Surrogate-model predictions for possibly hypothetical materials

Formula & Symmetry & System & Theory & VBM depth below vacuum [eV] \\
\hline
TiCoKSe$_{3}$ & #11 & (012) surface plane & ML-r²SCAN & 4.1 \\
LaAgSe$_{2}$ & #147 & (0001) surface plane & ML-r²SCAN & 5.6 \\
AcVO4 & C2/m & (110) surface & ML-r²SCAN+rVV10 & 6.5 \\
Mg$_{2}$BaP$_{2}$ & #164 & (10$\bar{1}$1) surface plane & ML-r²SCAN+rVV10 & 3.8 \\
Na3Sr2PaTe6 & C2/m & (201) surface & ML-r²SCAN+rVV10 & 4.6 \\
Sr2ZnSb2 & Ibam & (010) surface & ML-r²SCAN+rVV10 & 3.3 \\
Cs$_{2}$C$_{2}$ & #189 & (10$\bar{1}$2) surface plane & ML-r²SCAN & 3.2 \\
Ta$_{2}$PaB$_{3}$O$_{12}$ & #15 & (100) surface plane & ML-r²SCAN & 7.7 \\
Sb2SO8 & P21/c & (100) surface & ML-r²SCAN & 8.7 \\
SrRb2Se2 & I41/amd & (100) surface & ML-r²SCAN & 3.9 \\
Ra3SrSb2O9 & P-1 & (001) surface & ML-r²SCAN & 3.9 \\
TiYO$_{3}$F & #12 & (001) surface plane & ML-r²SCAN & 7.0 \\